Neural-network predictions (not simulated directly)

amorphous phosphorus silicon oxide (Si/(P+Si) = 0.13)
functional: ML-r2SCAN meta-GGA
remark: a learned potential made the glass
dielectric constant κ (static): 4.99

amorphous AlBNaSiOx (Al:B:Na:Si = 35:28:19:18)
functional: ML-r2SCAN meta-GGA
remark: a learned potential made the glass
dielectric constant κ (static): 5.57

amorphous Si–Sb–Se (37 at.% Si, 47 at.% Sb and 16 at.% Se)
functional: ML-r2SCAN meta-GGA
remark: a learned potential made the glass
dielectric constant κ (static): 22.3

amorphous As–Te–Se (29 at.% As, 38 at.% Te and 33 at.% Se)
functional: ML-r2SCAN meta-GGA
remark: a learned potential made the glass
dielectric constant κ (static): 19.6

amorphous Al80Si17Ge3 oxide
functional: ML-r2SCAN meta-GGA
remark: a learned potential made the glass
dielectric constant κ (static): 7.8

amorphous Ni93Si7 oxide
functional: ML-r2SCAN meta-GGA
remark: a learned potential made the glass
dielectric constant κ (static): 11.6

amorphous AlSiLiBOx (Al:Si:Li:B = 42:30:19:9)
functional: ML-r2SCAN meta-GGA
remark: a learned potential made the glass
dielectric constant κ (static): 6.18

amorphous Hf44La35Si12Sr9 oxide
functional: ML-r2SCAN meta-GGA
remark: a learned potential made the glass
dielectric constant κ (static): 18.5